Crystal  Theory  Remark  Ec − EF at the interface [eV]
Pd(110)–monolayer MoSe2 interface  ML-r2SCAN+rVV10 with HSE06 band edges  this method failed a lab check  1.0
Re(0001)–monolayer GaTe interface  ML-r2SCAN+rVV10 with HSE06 band edges  this method failed a lab check  0.6